{"compound": "V2FeRuAs2", "space_group": "No. 29", "method": "ML-r2SCAN meta-GGA", "predicted band gap [eV]": 0.24}
{"compound": "Ca10Ti5Mn3Te2O30(011)", "space_group": "No. 3", "system": "from the bulk band edges", "method": "ML-r²SCAN+U", "ionization potential [eV]": 4.68}
{"compound": "amorphous Sn16.3Hf9.3Si7.7O66.7", "method": "ML-r²SCAN+rVV10", "remark": "a learned potential made the glass", "density [g/cm³]": 6.31}
{"compound": "Lu5Co3", "space_group": "P63/mcm", "system": "(0001) surface", "method": "ML-r²SCAN+rVV10", "work function [eV]": 3.00}
{"compound": "Ta2C(0001)", "space_group": "No. 164", "method": "ML-r2SCAN meta-GGA", "adsorption energy of F by r2SCAN [eV]": -2.37}
{"compound": "amorphous Ti27B7.6O65.4", "method": "ML-r²SCAN+rVV10", "remark": "a learned potential made the glass", "density [g/cm³]": 3.54}
{"compound": "Sc2SnTe3Se", "space_group": "R3m", "method": "ML-r2SCAN meta-GGA", "mean lattice thermal conductivity with one isotope of each element at 300 K by the Boltzmann equation in r2SCAN [W/(m K)]": 1.66}
{"compound": "ZnSiAsP", "space_group": "No. 9", "method": "ML-r2SCAN meta-GGA", "mean linear thermal expansion at 300 K [ppm/K]": 5.8}
{"compound": "Sc4HfTi3O14", "space_group": "No. 8", "method": "ML-r²SCAN+U", "shear modulus [GPa]": 82}
{"compound": "Y12Sn5S28", "space_group": "No. 1", "method": "ML-r²SCAN+rVV10", "hole mass [m_e]": 4.4}
{"compound": "CuAuB2Se4", "space_group": "No. 82", "method": "ML-r2SCAN meta-GGA", "hole mass [m_e]": 0.74}
{"compound": "GeAs2S6", "space_group": "R3", "method": "ML-HSE06 hybrid DFT", "electronic permittivity": 7.04}
{"compound": "crystalline Os on ZrO2", "method": "ML-r2SCAN meta-GGA", "remark": "a learned potential made the glass; this method failed a lab check", "effective work function [eV]": 4.56}
{"compound": "Hf2Zr4Al3N3", "space_group": "No. 15", "method": "ML-r2SCAN meta-GGA", "plasma frequency [eV]": 3.04}
{"compound": "amorphous SiSbTeS (atomic ratio Si:Sb:Te:S = 34:6:5:55)", "method": "ML-r²SCAN+D3", "remark": "a learned potential made the glass", "formation energy [eV/atom]": -0.49}
{"compound": "Ni13Ge21RhAu8", "space_group": "No. 111", "method": "ML-r2SCAN meta-GGA", "shear modulus [GPa]": 39.6}
{"compound": "SrTlGaPbO6", "space_group": "No. 2", "method": "ML-r²SCAN+U", "predicted band gap [eV]": 0.90}
{"compound": "amorphous TeS (atomic ratio Te:S = 14:86)", "method": "ML-r²SCAN+rVV10", "remark": "a learned potential made the glass", "formation energy [eV/atom]": 0.11}
{"compound": "SrNiPdAs2", "space_group": "No. 139", "method": "ML-HSE06 hybrid DFT", "predicted band gap [eV]": 0.00}
{"compound": "GaAs1−xSbx (x = 0.625)/AlP, (001) orientation, at the in-plane lattice constant of GaAs", "method": "ML-HSE06 + SOC", "remark": "this method failed a lab check", "electron barrier from the first layer into the second [eV]": -0.52}
{"compound": "I-4 ZnAl2Te4(100)/I4/mmm Bi2O2Se(103)", "method": "ML-r²SCAN+rVV10 with HSE06 band edges", "valence offset (film less substrate) [eV]": -0.57}
{"compound": "KLuMnS3", "space_group": "Cmcm", "method": "ML-r2SCAN meta-GGA", "bulk modulus [GPa]": 31.3}
{"compound": "La3BiO3", "space_group": "P42/mnm", "system": "Bi and La on each other's sites, charge: 0", "method": "ML-r2SCAN meta-GGA", "energy to exchange two nearby atoms [eV]": 7.16}
{"compound": "amorphous Si27.2Na5Ge3.6O64.2", "method": "ML-r²SCAN+rVV10", "remark": "a learned potential made the glass", "density [g/cm³]": 2.45}